Surrogate-model predictions

orthorhombic AlO2H(100)/rhombohedral KSmS2(10-14)
functional: ML-r2SCAN+rVV10
ideal work of separation: 0.5 J/m^2

cubic ScAl3(100)/β′-TaRu(101)
functional: ML-r2SCAN+rVV10
ideal work of separation: 3.7 J/m^2

tetragonal Mo3B2(100)/orthorhombic PtGeSe(010)
functional: ML-r2SCAN+rVV10
remark: this method failed a lab check: work of separation
ideal work of separation: 2.6 J/m^2

cubic HfW2(110)/loellingite FeAs2(010)
functional: ML-r2SCAN+rVV10
remark: this method failed a lab check: work of separation
ideal work of separation: 3.7 J/m^2

Al(111) bonded to SrO(001)
functional: ML-r2SCAN+rVV10
remark: this method failed a lab check: a work of adhesion's change between two substrates
ideal work of separation: 1 J/m^2

body-centered tetragonal In(101)/cubic Rb2PbCl6(111)
functional: ML-r2SCAN+rVV10
remark: this method failed a lab check: work of separation
ideal work of separation: 1.1 J/m^2

Ibam Ti6Ge5(110) on P21/m ZrS3(001)
functional: ML-r2SCAN+rVV10
remark: this method failed a lab check: work of separation
ideal work of separation: 2 J/m^2

Pm-3m ErMg(111) on R-3 ZnTiO3(0001)
functional: ML-r2SCAN+rVV10
remark: this method failed a lab check: work of separation
ideal work of separation: 3.2 J/m^2

SnSe(010) [Cmcm]/rhombohedral RbDyS2(0001)
functional: ML-r2SCAN+rVV10
ideal work of separation: 0.2 J/m^2

I41/amd MoB(001) on Pmmn Cu3Al(100)
functional: ML-r2SCAN+rVV10
ideal work of separation: 3.9 J/m^2

Pm-3m Pd3Sn(111) on R-3 CaPtF6(11-20)
functional: ML-r2SCAN+rVV10
remark: this method failed a lab check: work of separation
ideal work of separation: 0.8 J/m^2

cubic MgSe2(100)/hexagonal CdS(10-10)
functional: ML-r2SCAN+rVV10
ideal work of separation: 0.6 J/m^2

Fm-3m HfB12(111) on Pm-3m TmAu(111)
functional: ML-r2SCAN+rVV10
ideal work of separation: 3.8 J/m^2

tetragonal Ba2Nb5O9(001)/cubic LaP(100)
functional: ML-r2SCAN+rVV10
remark: this method failed a lab check: work of separation
ideal work of separation: 2.1 J/m^2

Ru(0001) bonded to V-terminated V3Si(111)
functional: ML-r2SCAN+rVV10
remark: this method has passed no lab check, and failed one on pairs that react
ideal work of separation: 5.2 J/m^2

HfO2(010) [Pbca]/rhombohedral ZnPdF6(01-12)
functional: ML-r2SCAN+rVV10
ideal work of separation: 1.7 J/m^2